# Output of a DFT surrogate for materials that may not exist (not calculations)

Within ML-HSE06 on a learned potential's paths, migration of the aluminum vacancy in α-Al₄SiC₄ (ion charge: 3, path: the easiest) is found to have an activation energy for migration of 1.32 eV.

Ag(001) on Ca-ended CaSnO3(010) (orthorhombic perovskite structure) was studied in ML-r²SCAN+rVV10 with HSE06 band edges, where its n-type barrier height equals 0.95 eV.

Within ML-DFT-r2SCAN, YAl₆V₆CrAg₂ in P4̄m2 is found to have a bulk elastic modulus of 107 GPa.

Within ML-DFT-HSE06, CsSeO₂F in Cm is found to have an estimated band gap E_g of 5.15 eV.

Within ML-r²SCAN+rVV10 with HSE06 band edges, a missing boron atom in BTe₂ in P2₁/c (remark: further charges may be stable) is found to have a (+/0) defect level above the top of the valence band of 0.23 eV.

SiO₂/HfO₂ (amorphous, oxide dipole layer with Mg/Gd = 75/25) was studied in ML-DFT-r2SCAN (remark: a learned potential made the glass; this method failed a lab check; the HfO2 is largely crystalline), where its gate threshold voltage shift equals -0.375 V.

Within ML-r²SCAN+rVV10 with HSE06 band edges, the tetragonal Bi₂O₂Te (103)/tetragonal Si₃Ge (110) [diamond structure (100)] heterointerface, lattice match 2 is found to have a ΔE_v (Bi₂O₂Te relative to Si₃Ge) of -0.14 eV.

Within ML-r²SCAN on a learned potential's paths, migration of the oxygen vacancy in Nb₂O₅ in C2/c (ion charge: -2, path: the easiest) is found to have an activation energy for migration of 1.13 eV.

The (0001) surface of Na3CaB6C6 in P312 was studied in ML-DFT-r2SCAN, where its workfunction equals 2.75 eV.

Within ML-r²SCAN+rVV10 with HSE06 band edges, Fm-3m K2SiF6(110) on P-31m PbSb2O6(10-12) is found to have a ΔE_v (K₂SiF₆ relative to PbSb₂O₆) of -3.50 eV.

Within ML-r²SCAN+rVV10 with HSE06 band edges, Pm-3m RuAl(110) on P4/nmm LaCuOS(102) (remark: this method failed a lab check) is found to have an n-type barrier height of 1.66 eV.

amorphous Si₀.₅₆La₀.₃₈Ti₀.₀₆O₁.₅₅N₀.₁₇ was studied in an ML model of a learned potential, where its density equals 4.17 g cm⁻³.

Within ML-r²SCAN+U+rVV10, Sr3TiO2F6 in Ibam is found to have a valence-band hole effective mass of 5.0 m_0.

Within ML-HSE06, on the structure from r²SCAN+rVV10, HgIBr in P3̄m1 is found to have an ε_∞ (HSE06) of 4.73.

Within ML-DFT-r2SCAN, the (11-22) surface of Li3Ge in P63/mcm is found to have a workfunction of 3.11 eV.

Within ML-DFT-r2SCAN, Ga2TaSbO8 in Cmmm (at 300 K) is found to have an isotopically pure lattice thermal conductivity of 13.3 W/mK.

Within ML-DFT-r2SCAN, Cs₅B₄RhO₁₁ in P1 is found to have a total (electronic + ionic) dielectric constant of 7.7.

Within ML-DFT-r2SCAN, the (11-20) surface of ZrNb(PO4)3 in R3c is found to have a VBM depth below vacuum of 8.36 eV.

Within ML-DFT-r2SCAN, CaRa₂BrF₅ in P4/nmm is found to have an estimated band gap E_g of 5.72 eV.

Within ML-r²SCAN+rVV10 with HSE06 band edges, monoclinic TaON (111) covered by cubic Pd (100) (remark: this method failed a lab check) is found to have an n-type barrier height of 0.80 eV.

MgGd₂ZrO₆ in R3 was studied in ML-DFT-r2SCAN, where its CBM effective mass equals 10.8 m_0.

Within ML-DFT-r2SCAN, a (101̄2)-oriented Hf₃CPN surface in P3̄m1 is found to have an E_surf of 2.01 J m-2.

Ba6Pd2Au in Pmmn was studied in ML-r²SCAN+rVV10, where its heat of formation equals -0.44 eV/atom.

Within ML-r²SCAN+rVV10, amorphous SrO-Bi₂O₃-HfO₂ (25.8 mol% Bi₂O₃ and 12.6 mol% HfO₂, balance SrO) (remark: a learned potential made the glass) is found to have an elastic modulus (E) of 46.8 GPa.

Sr₂In₂O₅ in P2₁/m was studied in ML-DFT-r2SCAN, where its ε_∞ equals 3.89.

amorphous GeO₂-ZrO₂-MgO (33 mol% ZrO₂ and 4 mol% MgO, balance GeO₂) was studied in ML-DFT-r2SCAN (remark: a learned potential made the glass), where its static relative permittivity ε_r equals 11.0.

Ta₆SiB₁₁ in P6̄2m was studied in ML-DFT-r2SCAN, where its estimated band gap E_g equals 0.00 eV.

Ga₀.₆Sm₀.₄O₁.₅ on a GaN substrate was studied in ML-r²SCAN with hybrid band edges (remark: a learned potential made the glass; this method failed a lab check; 4f levels left out), where its ΔE_c (Ga₀.₆Sm₀.₄O₁.₅ relative to GaN) equals 0.88 eV.

Within ML-DFT-r2SCAN, ScTa₅C₆ in C2/m is found to have an estimated band gap E_g of 0.00 eV.

Within ML-DFT-r2SCAN, a (130)-oriented Rh₇V₈AlO₃₂ surface in I4̄ is found to have an E_surf of 1.15 J m-2.

Within ML-r²SCAN+rVV10 with HSE06 band edges, monolayer h-BN on VN(100) (remark: this method failed a lab check) is found to have an n-type barrier height of 2.41 eV.

Within ML-DFT-r2SCAN, CoPd₇As₂ in I4/mmm is found to have an estimated band gap E_g of 0.00 eV.